Machine-learning estimates, not calculations

Formula & Method & Remark & Work of interfacial separation [J/m2] \\
\hline
ZnSe(110)/Sr2PdO3(001) & ML-estimated r2SCAN+rVV10 & - & 0.5 \\
rock-salt NbN(100)/BaBr2(100) & ML-estimated r2SCAN+rVV10 & this method failed a lab check: work of separation & 0.5 \\
YPt3(100)/GaAs(100) & ML-estimated r2SCAN+rVV10 & this method failed a lab check: work of separation & 3.4 \\
P-3m1 TiTe2(0001) on F-43m GaN(111)B & ML-estimated r2SCAN+rVV10 & this method failed a lab check: work of separation & 0.6 \\
Mg(10-10)/NaF(100) & ML-estimated r2SCAN+rVV10 & this method failed a lab check: work of separation & 0.4 \\
CaZn2As2(10-11)/Cu2CdSiS4(010) & ML-estimated r2SCAN+rVV10 & - & 0.5 \\
TiB2(0001)/YNiSb(110) & ML-estimated r2SCAN+rVV10 & this method failed a lab check: work of separation & 3.5 \\
Pm-3m ErMg(100) on Fm-3m NbC(100) & ML-estimated r2SCAN+rVV10 & - & 2.5 \\